Estimated by a model fitted to DFT

Within ML-predicted r2SCAN+rVV10, P213 PtAl(100) on P-3m1 Ta2C(0001) is found to have a work of separation of 4.16 J/m². P63/mmc Nb2GaC(0001) on Pm-3m Pd3Sn(111) was studied in ML-predicted r2SCAN+rVV10, where its work of separation equals 4.08 J/m². a F-43m beryllium selenide (110)/F-43m ScNiBi(110) stack was studied in ML-predicted r2SCAN+rVV10, where its work of separation equals 0.67 J/m². a P63/mmc zirconium(0001)/P4/mmm PdHg(110) stack was studied in ML-predicted r2SCAN+rVV10, where its work of separation equals 3.39 J/m².